Estimates, from a fitted model

# ML-estimated formation enthalpy [eV/atom]; ML-estimated shear modulus [GPa]; ML-estimated melting point T_m [K]; ML-estimated modulus of compression [GPa]; ML-estimated heat conductivity [W/(m K)]
Te₁.₈₈Al₀.₁Cr₀.₉ = -0.35 20.5 1200 39.7 2.0
Ba₃HfPb₃F₂₂ = -3.05 20.2 930 39.0 1.0
AgGe₂ = 0.10 25.7 710 77 22
Pmn2₁ Li₃WNO₃ = -1.96 29.8 1200 49.1 3.5
MnTlFeBi₃ = 0.01 17.6 750 41.3 4.2
Eu₂Ca₂S₄ = -2.47 37.1 2100 59 3.5
Pt₁₆Se₇ = -0.13 45.8 1300 154 12
Si₀.₉Bi₀.₁ = 0.05 50 1200 83 10
KTlPF7 = -2.74 8.3 540 18.4 0.67
CrSe₃ = -0.49 24.4 1000 39.7 2.5
CrRu₇ = 0.00 176 2300 299 55
Rb₂NaCeCl₆ = -2.44 9.8 980 20.4 0.8
SnMo = -0.01 78 1700 139 9
Tm₃PtCl₃O₅ = -2.75 34.0 1600 74 2.0
LaHg₃I₆Cl₃ = -0.93 7.0 600 15.7 0.31
AuTaO₄ = -1.81 52 1500 109 6.1